# Neural-network predictions

tetragonal MgGeAs2(001)/tetragonal CuGaSe2(101) heterojunction / ML-r2SCAN+rVV10 with HSE06 band edges / ΔEv (MgGeAs2 relative to CuGaSe2): 0.18 eV
cubic K2S(110)/monoclinic Ga4GeO8(20-1) heterojunction / ML-r2SCAN+rVV10 with HSE06 band edges / ΔEv (K2S relative to Ga4GeO8): 2.97 eV
cubic GaSb(100)/tetragonal HgI2(001) heterojunction / ML-r2SCAN+rVV10 with HSE06 band edges / ΔEv (GaSb relative to HgI2): 1.81 eV
cubic Li2Se(110)/trigonal GeO2(10-11) heterojunction / ML-r2SCAN+rVV10 with HSE06 band edges / ΔEv (Li2Se relative to GeO2): 3.26 eV
orthorhombic SrSnO3(001)/monoclinic Ga2O3(100) heterojunction / ML-r2SCAN+rVV10 with HSE06 band edges / ΔEv (SrSnO3 relative to Ga2O3): -0.12 eV
cubic HfO2(111)/cubic RuSi(110) heterojunction / ML-r2SCAN+rVV10 with HSE06 band edges / ΔEv (HfO2 relative to RuSi): -3.35 eV
I-42d CuGaTe2(110) on Fm-3m Li2S(110) / ML-r2SCAN+rVV10 with HSE06 band edges / ΔEv (CuGaTe2 relative to Li2S): 2.21 eV
cubic CaO(100)/tetragonal Ba3SiO5(001) heterojunction / ML-r2SCAN+rVV10 with HSE06 band edges / ΔEv (CaO relative to Ba3SiO5): -1.24 eV
cubic ScPtSb(110)/orthorhombic Bi2TeO5(100) heterojunction / ML-r2SCAN+rVV10 with HSE06 band edges / ΔEv (ScPtSb relative to Bi2TeO5): 2.81 eV
orthorhombic RuAs2(010)/cubic BaO(100) heterojunction, coincidence cell 2 / ML-r2SCAN+rVV10 with HSE06 band edges / ΔEv (RuAs2 relative to BaO): -0.10 eV
orthorhombic LaAsTe(100)/rhombohedral Sr2NI(10-14) heterojunction / ML-r2SCAN+rVV10 with HSE06 band edges / ΔEv (LaAsTe relative to Sr2NI): 1.24 eV
Pnnm RuP2(101) on Ia-3 Sc2O3(110) / ML-r2SCAN+rVV10 with HSE06 band edges / ΔEv (RuP2 relative to Sc2O3): 2.97 eV
Fm-3m HfO2(111) on Pbca HfO2(010) / ML-r2SCAN+rVV10 with HSE06 band edges / ΔEv (film relative to the substrate): 0.69 eV
P-4m2 Ga2AsP(001) [zincblende (100)] on F-43m InSb(100) / ML-r2SCAN+rVV10 with HSE06 band edges / ΔEv (Ga2AsP relative to InSb): -0.43 eV
hexagonal Li3P(0001)/cubic Cu3VSe4(110) heterojunction / ML-r2SCAN+rVV10 with HSE06 band edges / ΔEv (Li3P relative to Cu3VSe4): 0.70 eV
I4/mmm Ba2ZrS4(001) on P63/mmc InSe(0001) / ML-r2SCAN+rVV10 with HSE06 band edges / ΔEv (Ba2ZrS4 relative to InSe): 0.51 eV